{"formula": "1L-PtTe2/Td-MoTe2", "xc": "ML-r2SCAN+rVV10", "work of adhesion W_adh for rigid separation [J/m2]": 0.28}
{"formula": "1L-WSSe (Se side down)/Ca2N", "xc": "ML-r2SCAN+rVV10 with HSE06 band edges", "remark": "this method failed a lab check", "barrier height Φ_Bn [eV]": 0.48}
{"formula": "BaAl4O7", "sg": "Pnma", "case": "Ti on Al's site, in the growth that favours it most", "xc": "ML-r2SCAN with HSE06 band edges", "remark": "further charges may be stable", "formation energy ΔE_f with the Fermi level at the center of the bandgap [eV]": -0.54}
{"formula": "amorphous hafnium silicon niobium oxide (Hf0.53Si0.3Nb0.17O2.085)", "xc": "ML-r2SCAN meta-GGA", "remark": "a learned potential made the glass", "zero-frequency dielectric constant": 12.9}
{"formula": "BaNiC2", "sg": "P4_1, no. 76", "xc": "ML-r2SCAN+rVV10", "effective mass of holes [m₀]": 1.46}
{"formula": "Sr(111)/CaF2(110)", "xc": "ML-r2SCAN+rVV10 with HSE06 band edges", "barrier height Φ_Bn [eV]": 1.80}
{"formula": "amorphous As22Sb14Si9Se55", "xc": "ML-r2SCAN+rVV10", "remark": "a learned potential made the glass", "dens. [g/cm³]": 4.39}
{"formula": "amorphous Si77Al15Sc8 oxide", "xc": "ML-r2SCAN meta-GGA", "remark": "a learned potential made the glass", "estimated band gap including tail states [eV]": 4.57}